titanium (P6₃/mmc), dilute Al solute by ML-r²SCAN -> heat of solution from its element -1.01 eV
SrLa3Te4 (Cmmm) by ML-r²SCAN -> shear modulus 25.8 GPa
amorphous Al₂O₃ covered by crystalline Zr₃Nb by ML-r²SCAN (remark: a learned potential made the glass) -> unrelaxed work of separation 3.98 J/m²
Fe7Cr3Se13 (Cc) by ML-r²SCAN -> energy of formation -0.49 eV/atom
VSi5SnP2 (P-42m) by ML-PBEsol with spin–orbit coupling -> phonon-limited resistivity at 300 K 44.5 μΩ cm
Cd₄Ni₃Hg₂Sb₆ (C2/m) by ML-HSE06 with spin-orbit coupling -> estimated band gap 0.00 eV
Mo on an AlGaN₂(0001̄) substrate by ML-r²SCAN with HSE06 band edges (remark: this method failed a lab check) -> electron barrier 1.90 eV
a-SiCaON (29.9 at.% Si, 14.1 at.% Ca, 20.2 at.% O and 35.8 at.% N) by ML-r²SCAN+rVV10 (remark: a learned potential made the glass) -> formation energy -1.90 eV/atom